Approximate values: calculated results with some random noise added.

Modelling the Pd(S) alloy at 700 K with approximate r²SCAN, one finds that the minimum segregation energy is about -1.41 eV.
For the minimum segregation energy for the Pd(Li) alloy at 800 K, the approximate r²SCAN value is about -0.58 eV.
For a system consisting of the Al(Mn) alloy at 900 K, the approximate r²SCAN minimum segregation energy is -0.2 eV.
Checked the approximate r²SCAN minimum segregation energy for the Ni(In) alloy at 550 K and got about -1.31 eV.
Approximate r²SCAN minimum segregation energy for the Cu(Tl) alloy at 650 K: about -1.51 eV.
The entry for S in W at 750 K records the approximate r²SCAN minimum segregation energy as about -3.80 eV.
For the W(vanadium) alloy at 850 K, the minimum segregation energy expected from approximate r²SCAN is 0.06 eV.
Using approximate r²SCAN, we find that the minimum segregation energy for the Au(I) alloy at 900 K is -1.3 eV.
The approximate r²SCAN minimum segregation energy for Na in Ti at 800 K is -0.56 eV.
Q: What is the approximate r²SCAN minimum segregation energy for the Au(Ru) alloy at 750 K? A: 0.29 eV.
Approximate r²SCAN puts the minimum segregation energy for the Co(F) alloy at 700 K at -1.81 eV.
What does approximate r²SCAN give for the minimum segregation energy of the Co(Sb) alloy at 650 K? -1.11 eV.
For reference, the approximate r²SCAN minimum segregation energy for the Au(Li) alloy at 500 K is 0.09 eV.
Our approximate r²SCAN estimate of the minimum segregation energy for the Ni(La) alloy at 900 K is -2.72 eV.
